Estimated by a model fitted to DFT

When the Si_La substitutional defect and N at a site normally held by O on neighbouring sites in hexagonal La2O3 is calculated with ML-estimated HSE06 (remark: shallow levels aren't counted), the ε(+5/+4) − E_V is 1.72 eV.
When germanium substituting for lanthanum paired with substitutional zirconium on the lanthanum sublattice in rhombohedral LaAlO3 (R-3c) is calculated with surrogate HSE06 (remark: shallow levels aren't counted), the ε(0/-1) above the valence band maximum is 4.75 eV.
We ran ML-estimated HSE06 on sulfur migration by the vacancy mechanism in GaAs (F-43m) (zinc-blende, on As's site, paired with a vacancy of As, charge 0) and found that its hopping barrier for long-range diffusion is 2.59 eV.
When interstitial Bi atoms with charge +3 in zinc-blende InP is calculated with estimated r2SCAN, the diffusion barrier is 1.34 eV.